Crystal & Space group & System & Method & Remark & Result \\
\hline
Co15 Hg2 Mg4 Ni3 & P-3m1, No. 164 & - & ML-r²SCAN & - & ħω_p 4.69 eV \\
SrCuScSe3 & P21/m & - & ML-r²SCAN & - & electron effective mass 0.56 m0 \\
YCu$_5$ contact on diamond(110) & - & - & ML-r2SCAN with HSE06 band edges & this method failed a lab check & Φ$_{Bn}$ 4.15 eV \\
C2 Ga1 Hf3(21-30) surface & P6$_3$/mmc, No. 194 & - & ML-r²SCAN & - & energy of adsorption of NH$_3$ (r²SCAN meta-GGA) -1.32 eV \\
La1 Zn2 & Imma, No. 74 & - & ML-r²SCAN & - & predicted band-gap energy 0.00 eV \\
In7 Mg12 Sr2 & P-3, No. 147 & - & ML-r²SCAN & - & bulk resistivity at room temperature 32.0 μΩ cm \\
nickel containing dissolved nitrogen at 500 kelvin & - & - & ML-r²SCAN & - & Gibbs energy of GB segregation -0.89 eV \\
Rb4CuSi2O7 & P-1 & (1-11) surface, from the bulk band edges & ML-r²SCAN & - & ionization potential 3.74 eV \\
O8 Ra1 Zn7 & P3m1, No. 156 & neutral radium-site vacancy (V$_{Ra}$), in the radium-rich limit & ML-r²SCAN & - & formation enthalpy 7.56 eV \\
Sc & P6$_3$/mmc, No. 194 & dilute limit of U doping & ML-r²SCAN & - & solution enthalpy referenced to the pure solute element 0.71 eV \\
Zn$_{0.875}$Mg$_{0.125}$O/GaN on ZnO(10−10) & - & - & ML-HSE06+SOC & this method failed a lab check & ΔE$_v$ (Mg$_{0.125}$Zn$_{0.875}$O relative to GaN) -0.09 eV \\
Al1 O12 Re3(02-21) surface & R3, No. 146 & - & ML-r²SCAN & - & surface energy 0.31 J m-2 \\
TaSi$_2$(10-11) [P6$_4$22]/Xe(110) [Fm-3m] junction & - & - & ML-r2SCAN+rVV10 & this method failed a lab check & work of separation per unit area 0.20 J m-2 \\
Mo2Ga3As3SeS3 & P-6 & (0001) surface & ML-r2SCAN+D4 & - & surface energy 0.10 J m-2 \\
amorphous La59Al24Ga17 oxide & - & - & ML-r²SCAN & a learned potential made the glass & energy of formation (E$_{form}$) -3.27 eV per atom \\
Ba1 Li1 Lu1 S3 & C2/m, No. 12 & - & ML-r²SCAN & - & predicted band-gap energy 1.94 eV \\
Ga$_{0.0625}$In$_{0.9375}$As/In$_{0.3125}$Al$_{0.6875}$As$_{0.875}$Sb$_{0.125}$ on GaSb(001) & - & - & ML-HSE06+SOC & this method failed a lab check & ΔE$_v$ (In$_{0.9375}$Ga$_{0.0625}$As relative to In$_{0.3125}$Al$_{0.6875}$As$_{0.875}$Sb$_{0.125}$) 0.01 eV \\
Br2 Na1 Rb1 & Cmcm, No. 63 & - & ML-HSE06 & - & high-frequency dielectric constant ε$_∞$ 2.54 \\
Cs1 F1 & Fm-3m, No. 225 & - & ML-r²SCAN & - & high-frequency dielectric constant ε$_∞$ 2.30 \\
Ta$_2$O$_5$-Al$_2$O$_3$-ZnO-HfO$_2$ glass (27.1 mol% ZnO, 22.6 mol% HfO$_2$ and 21.1 mol% Al$_2$O$_3$, balance Ta$_2$O$_5$) & - & - & ML-r2SCAN+rVV10 & a learned potential made the glass & E 114 GPa \\
TaB$_2$(10-11) [P6/mmm]/BaSnO$_3$(110) [Pm-3m] stack, fit 3 & - & - & ML-r2SCAN+rVV10 with HSE06 band edges & this method failed a lab check & Φ$_{Bn}$ -0.52 eV \\
La2ZnSiO4 & Pc & - & ML-r²SCAN & - & modulus of elasticity in shear 44.8 GPa \\
Ca16 O32 Pd1 Si7(001) surface & Cm, No. 8 & from the bulk band edges & ML-r²SCAN & - & ionization potential 4.73 eV \\
K6HfTaO8 & P2 & neutral O vacancy, O-rich & ML-HSE06 & - & formation enthalpy 0.08 eV \\